ML-DFT (r2SCAN) predicts that H₂SnSe₃ [#164] has an imaginary part of the interband dielectric function at 0.75 eV of 1.57.
ML-DFT (r2SCAN) predicts that Ca₂PtNi [#12] has an imaginary part of the interband dielectric function at 0.75 eV of 31.3.
ML-DFT (r2SCAN) predicts that Zr3Ba2 [P4/mbm] has an imaginary part of the interband dielectric function at 0.75 eV of 40.5.
ML-DFT (r2SCAN) predicts that NiCo₂Se₄ [#227] has an imaginary part of the interband dielectric function at 0.75 eV of 21.7.
ML-DFT (r2SCAN) predicts that Co₂N [#65] has an imaginary part of the interband dielectric function at 0.75 eV of 48.5.
ML-DFT (r2SCAN) predicts that Zr₂CuAu [#164] has an imaginary part of the interband dielectric function at 0.75 eV of 41.7.
ML-DFT (r2SCAN) predicts that NiRu₄Ir₇ [#2] has an imaginary part of the interband dielectric function at 0.75 eV of 146.
ML-DFT (r2SCAN) predicts that ZrTiRhAu [I-4m2] has an imaginary part of the interband dielectric function at 0.75 eV of 60.
ML-DFT (r2SCAN) gives Y₂AuGa₂ [#127] an imaginary part of the interband dielectric function at 0.75 eV of 33.3.
ML-DFT (r2SCAN) gives Ba₂Ca₄Zn₅In₁₀Pd₃ [#15] an imaginary part of the interband dielectric function at 0.75 eV of 52.
ML-DFT (r2SCAN) predicts that LaAl₄ [#139] has an imaginary part of the interband dielectric function at 0.75 eV of 43.7.
ML-DFT (r2SCAN) gives LaZn₆Al₅ [#70] an imaginary part of the interband dielectric function at 0.75 eV of 86.